| compound | symmetry | case | method | result |
|---|---|---|---|---|
| C2H7IRh4O4S | P-1 | - | ML-HSE | predicted E_g 1.65 eV |
| rhombohedral oxygen (O) | #166 | (101̄4) surface, from the bulk band edges | ML-HSE | VBM depth below vacuum 7.38 eV |